# Properties predicted by machine learning for materials that may not exist (not simulated directly)

When cobalt oxide hydroxide [R3m] is calculated with ML-DFT (r2SCAN), the bulk modulus is 141 GPa.